Learned estimates of DFT results:

| Formula | Space group | Method | Remark | Result |
|---|---|---|---|---|
| GaZn6ZrGe5 | No. 187 | ML-DFT (r2SCAN) | - | energy of formation -0.01 eV/atom |
| (3 1 0)-oriented Ag2SiSe3 surface | No. 36 | ML-DFT (r2SCAN) | - | ionization energy 5.68 eV |
| ScMg2N2H | No. 164 | ML-hybrid DFT (HSE06) | - | electronic permittivity 5.94 |
| Ga(010) on SnO(001) (litharge structure) | - | ML-r2SCAN+rVV10 | this method failed a lab check | work of separation 0.79 J/m² |
| Mg4Nb2O9 | P-3c1 | ML-DFT (r2SCAN) | - | mean linear thermal expansion at 300 K 8.5 ppm/K |
| Ag4SrBa3 | No. 6 | ML-DFT (r2SCAN) | - | shear modulus 11.6 GPa |
| amorphous Hf22.6La11.6Zr1.1O64.7 | - | ML-DFT (r2SCAN) | a learned potential made the glass | static dielectric constant 21.3 |
| Sr(111)/K-terminated KMgF3(001) (cubic perovskite structure) stack | - | ML-r2SCAN+rVV10 with HSE06 band edges | - | electron barrier 2.09 eV |